Estimated by a model fitted to DFT

orthorhombic TiSi (210)/PbFCl-type BaHCl (001) interface | ML-estimated r2SCAN+rVV10 (remark: this method failed a lab check: work of separation) | ideal work of separation (W_sep) 0.48 J m-2
orthorhombic Y₄C₅ (100)/hexagonal Ru (0001) interface | ML-estimated r2SCAN+rVV10 | ideal work of separation (W_sep) 2.34 J m-2
β′-TaRu (110)/trigonal Ti₃O (0001) interface | ML-estimated r2SCAN+rVV10 | ideal work of separation (W_sep) 4.92 J m-2
cubic ZrRu (110)/tetragonal PtS (101) interface | ML-estimated r2SCAN+rVV10 (remark: this method failed a lab check: work of separation) | ideal work of separation (W_sep) 3.13 J m-2
cubic TaN (100)/tetragonal SrO₂ (001) interface | ML-estimated r2SCAN+rVV10 (remark: this method failed a lab check: work of separation) | ideal work of separation (W_sep) 2.27 J m-2
marcasite-type NiSb₂ (010)/cubic ScS (100) interface | ML-estimated r2SCAN+rVV10 | ideal work of separation (W_sep) 1.02 J m-2
Fm-3m CaF2(111) on C2/m Gd3BiO3(001) | ML-estimated r2SCAN+rVV10 | ideal work of separation (W_sep) 0.84 J m-2
cubic CoSi (110)/NaCl-type ThGe (100) interface | ML-estimated r2SCAN+rVV10 | ideal work of separation (W_sep) 2.29 J m-2
cubic RbF (100)/tetragonal LaCuOS (102) interface | ML-estimated r2SCAN+rVV10 | ideal work of separation (W_sep) 0.59 J m-2
Sr(001) on PtSi(011) (MnP structure) | ML-estimated r2SCAN+rVV10 (remark: this method has passed no lab check, and failed one on pairs that react) | separation work 2.19 J m-2
cubic YP (100)/bcc Na (100) interface | ML-estimated r2SCAN+rVV10 | ideal work of separation (W_sep) 0.66 J m-2
tetragonal Mo₅Ge₃ (101)/tetragonal MoO₂ (100) interface | ML-estimated r2SCAN+rVV10 | ideal work of separation (W_sep) 2.36 J m-2
P4/mmm CuAu(001) on P21/c TaON(11-1) | ML-estimated r2SCAN+rVV10 (remark: this method failed a lab check: work of separation) | ideal work of separation (W_sep) 2.01 J m-2
Al (001)/Re-terminated ReB₂ (0001) (rhenium diboride type) | ML-estimated r2SCAN+rVV10 (remark: this method has passed no lab check, and failed one on pairs that react) | separation work 4.53 J m-2
hexagonal Hf (0001)/β-K₂SO₄ (001) interface | ML-estimated r2SCAN+rVV10 (remark: this method failed a lab check: work of separation) | ideal work of separation (W_sep) 0.65 J m-2
cubic YSe (100)/tetragonal Ta₂Si (101) interface | ML-estimated r2SCAN+rVV10 | ideal work of separation (W_sep) 2.04 J m-2
Heusler Co₂FeSi (110)/cubic K₂SnCl₆ (110) interface | ML-estimated r2SCAN+rVV10 (remark: this method failed a lab check: work of separation) | ideal work of separation (W_sep) 0.98 J m-2
tetragonal FeNi (101)/C15 HfMo₂ (110) interface | ML-estimated r2SCAN+rVV10 | ideal work of separation (W_sep) 4.2 J m-2
monoclinic Ni₃Sn₄ (001)/tetragonal Ta₂Si (101) interface | ML-estimated r2SCAN+rVV10 | ideal work of separation (W_sep) 2.82 J m-2
orthorhombic Cr₃C₂ (001)/hexagonal Pr (0001) interface | ML-estimated r2SCAN+rVV10 | ideal work of separation (W_sep) 3.29 J m-2
cubic TmMg (100)/cubic ZrB₁₂ (111) interface | ML-estimated r2SCAN+rVV10 | ideal work of separation (W_sep) 4.36 J m-2
cubic NbC (100)/wurtz-stannite Cu₂CdSiS₄ (010) interface | ML-estimated r2SCAN+rVV10 (remark: this method failed a lab check: work of separation) | ideal work of separation (W_sep) 0.9 J m-2
Sn(100) on NaF(001) (rock salt structure) | ML-estimated r2SCAN+rVV10 (remark: this method failed a lab check: a work of adhesion's change between two substrates) | separation work 0.25 J m-2
trigonal NiTe₂ (0001)/hexagonal AlN (101̄0) interface | ML-estimated r2SCAN+rVV10 (remark: this method failed a lab check: work of separation) | ideal work of separation (W_sep) 0.73 J m-2